# Neural-network predictions for real and hypothetical materials

With ML-DFT (r2SCAN), we obtain for PbSr2S4 in Pbam, orthorhombic an estimated minimum vertical band gap in the presence of SOC of 0.79 eV.